Estimates, from a fitted model

Columns: ML-estimated bandgap [eV]; ML-estimated formation enthalpy [eV per atom]; ML-estimated Debye temperature [K]; ML-estimated total thermal conductivity [W/(m K)]; ML-estimated mean atomic volume [Å³]
Au6 Cl1 P1 S5 (F-43m, no. 216) = 1.9, -0.13, 127, 0.54, 22
K4Mg0.85Cd0.15Ge2Se6 = 2.4, -1.11, 188, 0.63, 29
H<sub>1.98</sub>B<sub>0.02</sub> = 13.1, 0.01, 129, 3.1, 13.1
In2PSe2Cl5 = 2.8, -0.91, 152, 0.71, 28
P-421m Sr2CuSi2Se6O = 2.5, -1.40, 232, 0.75, 25
GaH<sub>7</sub>C<sub>3</sub>Se<sub>2</sub> = 3.7, -0.10, 211, 1.9, 12.8
La2MgVO6 = 1.1, -3.35, 464, 3.0, 12.0
C1 Cd1 Cl1 O3 Rb1 = 4.8, -1.72, 269, 1.5, 17.2
Na<sub>0.71</sub>V<sub>0.615</sub>Mg<sub>1.435</sub>Al<sub>4.62</sub>Si<sub>1.16</sub>Fe<sub>0.26</sub>O<sub>12</sub> = 3.8, -3.19, 698, 4.2, 11.0
Cs2 Cu2 Mg3 S6 = 2.0, -1.25, 239, 0.9, 25
Ag1 Al1 Ge1 Se4 = 2.2, -0.57, 215, 0.71, 25
Al4 Gd2 O9 = 6.3, -3.60, 642, 7.8, 10.9
Ba1 Ce2 O8 Se1 = 3.1, -2.80, 323, 2.6, 15.2
P7 Zn6 = 1.3, -0.31, 385, 2.8, 17.7
K1 Te2 Tm1 = 2.4, -1.55, 186, 2.0, 34
Zn0.44Hg0.56Se = 0.72, -0.49, 183, 1.0, 26